Throughout this document, values are a machine-learned model's estimates of what the named functional would produce, not calculations or measurements. Some random noise has been added.

For the pair binding energy (neutral charge states, negative if unbound) of the nearest-neighbour configuration of a single Nb atom replacing W and a single Br atom replacing Se in bulk 2H-WSe2, ML-estimated HSE06 yields 1.4 eV.
For MnP-type NiGe(011) coated with Fe(110), with 4.7e14 atoms/cm² of Cl at the boundary (remark: not checked against measurements), the ML-estimated r2SCAN relaxed separation work is 0.6 J/m².
For a monovacancy with four N substituted in its first shell in Si (Fd-3m) after capturing an extra S atom between lattice sites, we find the ML-estimated HSE06 trap binding energy (last interstitial only, all species neutral, positive if trapped) to be about 1.5 eV.
For a system consisting of the Ag(111)/rock salt-type TaN(001) junction incorporating O at 10.4 atoms per nm² (remark: not checked against measurements), the ML-estimated r2SCAN relaxed adhesion energy (work per area to split the interface, minimized over which surface keeps the impurity) is 0.67 J/m2.
In ML-estimated r2SCAN+rVV10, the work of separation after relaxation associated with the Ce(111)/C54-type TiSi2(111) boundary decorated with 8.9e14 atoms/cm² of N (remark: this method has passed no lab check, and failed one on pairs that react) is about 1.4 J/m2.
The ML-estimated HSE06 number for the pair binding energy of the Sn_Si substitutional defect and the B_i defect side by side in ZrSiO4 (remark: all defects neutral) is 1.51 eV.
For a pair of adjacent defects in tetragonal SrTiO3 comprising Na on the Sr sublattice and Cu substituting for Ti, we find the ML-estimated HSE06 neutral binding energy (referenced to the two isolated neutral defects, positive if pairing is favoured) to be -0.2 eV.
Modelling the first-neighbour pair formed by interstitial Cr and substitutional Be on the Ge site in SiGe (F-43m) with ML-estimated HSE06, one finds that the binding energy (drop in energy from two distant neutral defects to one neutral pair) is about 1.7 eV.
As for Au2Ga on Si(001) with the Al interstitial at the interface (remark: an idealized interface), the best-site segregation energy with ML-estimated r2SCAN comes out at -2.8 eV.
For a system consisting of Zr on a host lattice site and the Y_Ge substitutional defect in adjacent positions in the Ge (Fd-3m) lattice (remark: all defects neutral), the ML-estimated HSE06 pairwise binding energy is 2.3 eV.
With ML-estimated HSE06, the pairwise binding energy for Hf on the Si sublattice directly beside the O interstitial in SiGe, ordered as zinc blende (the real alloy is random) (remark: all defects neutral) is about 1.19 eV.
If you need the pair stabilization energy (energy saved by combining two neutral defects into a neutral complex) for P on a host lattice site adjacent to Mo on the Ge sublattice in Ge, ML-estimated HSE06 gives 2.09 eV.
The ML-estimated r2SCAN+rVV10 prediction for the separation energy per unit area (after relaxation, impurity kept on the side that minimizes the energy) of the Au(111)/YVO4(100) (zircon structure) interface with Cr at 0.17 monolayer coverage (remark: this method failed a lab check: a work of adhesion's change between two substrates) is about 0.7 J/m².
The binding energy (separated minus paired, all defects neutral) for one Mo atom in place of a host W atom and one Mo atom in an interstitial position side by side in bulk 2H-WS2, according to ML-estimated HSE06, is 1.31 eV.
Within the ML-estimated HSE06 approximation, the pairing energy (isolated neutral defects minus neutral pair, positive if bound) for Si on the S sublattice adjacent to an extra Ag atom between lattice sites in bulk 2H-MoS2 takes the value about 1.9 eV.
Estimated relaxed separation work (lower of the values for leaving the impurity on the film or on the substrate) for CeO2(111) (fluorite structure) covered first with a sheet density of 6.7e14 B atoms per cm² and then with In(101) (remark: this method failed a lab check: a work of adhesion's change between two substrates) (ML-estimated r2SCAN+rVV10): 0.76 J/m2.
The ML-estimated HSE06 functional places the pair binding energy (energy of the isolated neutral defects minus that of the neutral pair) for the nearest-neighbour pair of one Sb atom in place of a host P atom and Mo occupying one Ga site in GaP (F-43m) at 0.5 eV.
